Surrogate-model predictions

Compound & Functional & Remark & Work of separation [J/m²] \\
\hline
hexagonal YB$_2$ (11-20)/cubic Fe (110) & estimated r²SCAN+rVV10 & - & 3.4 \\
tetragonal SrGa$_4$ (112)/tetragonal InGaAs$_2$ (100) [zincblende (110)] & estimated r²SCAN+rVV10 & this method failed a lab check: work of separation & 1.1 \\